Approximate values from a learned model for possibly hypothetical materials:

ML-GW (G0W0@r2SCAN) gives Ca2MgO3 [Cmc2_1, no. 36] an estimated band gap in the presence of spin-orbit coupling of 5.96 eV.
ML-DFT (r2SCAN) predicts that ZrTi2Au9 [P4/mmm, no. 123] has an estimated band gap in the presence of spin-orbit coupling of 0.00 eV.
ML-DFT (r2SCAN) predicts that ScPd6Al [P4/mmm] has an estimated band gap in the presence of spin-orbit coupling of 0.00 eV.
ML-r2SCAN+rVV10 gives Fr4Pa4As7N [I4_1/amd, no. 141] an estimated band gap in the presence of spin-orbit coupling of 0.45 eV.
ML-hybrid DFT (HSE06) gives CoZnS4 [C2/m, no. 12] an estimated band gap in the presence of spin-orbit coupling of 0.04 eV.
ML-r2SCAN+rVV10 predicts that Bi4GeS7 [P-3m1, no. 164] has an estimated band gap in the presence of spin-orbit coupling of 0.38 eV.
ML-r2SCAN+rVV10 gives Tl2YInI6 [R3] an estimated band gap in the presence of spin-orbit coupling of 2.30 eV.
ML-r2SCANh predicts that Li4ZnAlAs3 [Cm] has an estimated band gap in the presence of spin-orbit coupling of 1.75 eV.
ML-DFT (r2SCAN) gives Y4MnTe [Pnma, no. 62] an estimated band gap in the presence of spin-orbit coupling of 0.00 eV.
ML-r2SCAN+rVV10 gives FrMnCl3 [Cmcm, no. 63] an estimated band gap in the presence of spin-orbit coupling of 3.99 eV.
ML-r2SCAN+rVV10 predicts that Ta6Cd3In6Sn3Sb20 [P222_1, no. 17] has an estimated band gap in the presence of spin-orbit coupling of 0.00 eV.
ML-DFT (r2SCAN) gives Sc2TaRh5C2 [P4/mbm, no. 127] an estimated band gap in the presence of spin-orbit coupling of 0.00 eV.
ML-DFT (r2SCAN) gives Li2ScSn [Pbcm] an estimated band gap in the presence of spin-orbit coupling of 0.01 eV.
ML-hybrid DFT (HSE06) predicts that Zr6SiTe2 [P-62m, no. 189] has an estimated band gap in the presence of spin-orbit coupling of 0.00 eV.
ML-hybrid DFT (HSE06) predicts that Zr2CaTeO6 [P1, no. 1] has an estimated band gap in the presence of spin-orbit coupling of 2.66 eV.
ML-hybrid DFT (HSE06) gives Cs2Ce2MgO6 [C2/m, no. 12] an estimated band gap in the presence of spin-orbit coupling of 3.94 eV.